Machine-learning estimates, not calculations

Pd(111) on top of rock salt-type KCl(001) / ML-r²SCAN+rVV10 (remark: this method failed a lab check: a work of adhesion's change between two substrates) / work of separation: 0.53 J/m²
TbZn(110)/K₂Te(111) / ML-r²SCAN+rVV10 (remark: this method failed a lab check: work of separation) / work of separation: 0.62 J/m²
PtSb(10-11)/Pb(111) / ML-r²SCAN+rVV10 / work of separation: 1.69 J/m²
Sr₂Nb₅O₉(001)/Ba₂PCl(10-14) / ML-r²SCAN+rVV10 (remark: this method failed a lab check: work of separation) / work of separation: 0.91 J/m²
ZrS₃(001)/t-HfO₂(001) / ML-r²SCAN+rVV10 / work of separation: 0.33 J/m²
CuAl(10-1)/KTbS₂(10-11) / ML-r²SCAN+rVV10 (remark: this method failed a lab check: work of separation) / work of separation: 0.94 J/m²
AlTi₄N₃(0001)/Y₂C(0001) / ML-r²SCAN+rVV10 / work of separation: 2.92 J/m²
Ru(0001)/ZnGa₂O₄(111) / ML-r²SCAN+rVV10 (remark: this method failed a lab check: work of separation) / work of separation: 1.95 J/m²